Machine-learning estimates for possibly hypothetical materials

BIn(PO4)2 in I-4, no. 82 (at 300 K) was studied in ML-r²SCAN, where its frequency below which heat is carried (50%) equals 67.2 cm-1.
Within ML-r²SCAN, Mg7H5 in C2/m, no. 12 is found to have a mean interband ε2 from 800 to 2500 nm of 31.6.
Within ML-r²SCAN+U, Cu3(PO4)2(OH)2 in R-3, no. 148 is found to have a log moment slope with log volume of 0.04.
Ta3Si12C4 in Cmmm, no. 65 was studied in ML-r²SCAN, where its rms Fermi velocity equals 4.66 ×10⁵ m/s.
Within ML-r²SCAN shifted to the HSE06 gap, zinc silicon phosphide in Pna2_1, no. 33 is found to have a refractive index at 589 nm of 3.25.
S4Sb2O15 in P1, no. 1 was studied in ML-r²SCAN and r²SCAN+rVV10, where its highest polar longitudinal frequency equals 1395 cm-1.
Y3GdO6 in Cmc21 was studied in ML-r²SCAN, where its vibrational free energy (50 K) equals 57.5 meV/atom.
Cs2NbI2Br4 in P-1, no. 2 was studied in ML-HSE06, where its predicted least direct gap equals 1.52 eV.
ZnPt4 in I4/m, no. 87 was studied in ML-r²SCAN, where its unscreened plasma energy of free electrons equals 3.29 eV.
Within ML-r²SCAN, TaPd3Au4 in I4/mmm, no. 139 is found to have a colour CIELAB (L*) of 82.4.
Within ML-r²SCAN, Sc4IrAg3 in R-3m, no. 166 is found to have an elastic constant (C33) of 161 GPa.
Within ML-r²SCAN, CuSi4NiPt6 in Pnma, no. 62 is found to have a lowest plasmon of 20.6 eV.
Se on P's site in Zn2GeSiP4 in I-4 was studied in ML-HSE06 (remark: further charges may be stable), where its transition level below conduction band (+1/0) equals 0.14 eV.
Within ML-r²SCAN, Zn2MnGa in Fmm2, no. 42 (remark: probably metallic, and in good metals electrons carry most of the heat) is found to have a minimum lattice thermal conductivity of 0.91 W/(m K).
Sr6SO5 in C2/m, no. 12 was studied in ML-r²SCAN and r²SCAN+rVV10, where its reflectance below the gap equals 0.099.
La5PdCu4 in P4/mmm, no. 123 was studied in ML-r²SCAN, where its interband ε2 (1.5 eV) equals 13.5.
Within ML-r²SCAN, NaScSnO4 in P2_1/c, no. 14 is found to have a predicted least direct gap of 3.68 eV.
A Mg substitutional on Cu in Cu2GaBS4 in I-4, no. 82 (in the growth that favours it most) was studied in ML-r²SCAN with HSE06 band edges (remark: further charges may be stable), where its formation energy with Fermi level at valence band top (charge -1) equals 4.85 eV.
Ru3PdP4 in Pm, no. 6 was studied in ML-r²SCAN, where its bulk over shear modulus equals 2.20.
Sm2NiIr3Nb4 in P-4m2, no. 115 was studied in ML-r²SCAN, where its transverse sound speed equals 1.97 km/s.
Within ML-r²SCAN, La2Ir3PdGe4 in P-4m2, no. 115 is found to have an elastic constant (C11) of 197 GPa.
Within ML-r²SCAN, ZnHfO3 (0001) in R-3, no. 148 (from the bulk band edges) is found to have an electron affinity of 2.42 eV.
cesium tetrachloroplatinate in P4/mmm, no. 123 was studied in ML-r²SCAN+rVV10, where its minimum lattice thermal conductivity equals 0.265 W/(m K).
Ba3HfO5 in I4/mcm, no. 140 was studied in ML-r²SCAN, where its elastic constant (C11) equals 115 GPa.
Within ML-r²SCAN+rVV10, Y6NTe3Se2 in C2/m, no. 12 is found to have a formation energy with spin-orbit coupling of -1.76 eV/atom.
Ag2UO4 in Pbca, no. 61 was studied in ML-r²SCAN+rVV10, where its hole mass (along c) equals 4.9 m_e.
Within ML-r²SCAN+rVV10, TiO2(110) [P4_2/mnm] with a TaB2(0001) [P6/mmm] overlayer is found to have an interface dipole of -0.30 eV.
Y4MgRhIr2 in R-3m, no. 166 was studied in ML-r²SCAN, where its density equals 8.53 g/cm³.
Within ML-r²SCAN+rVV10 with HSE06 band edges, Te on In's site in NaInTe2 in I-42d (in the growth that favours it most) (remark: further charges may be stable) is found to have a formation energy with Fermi level at valence band top (charge +1) of 0.67 eV.
Within ML-r²SCAN, AgGa2 in Fm-3m, no. 225 is found to have a Young's modulus of 36.9 GPa.
Within ML-r²SCAN, TaNp2C2 in P4/mbm, no. 127 is found to have a states at Fermi level with spin-orbit coupling of 0.86 per eV per atom.
Within ML-r²SCAN, TiCoGeGa in F-43m, no. 216 is found to have a unscreened plasma energy of free electrons of 2.66 eV.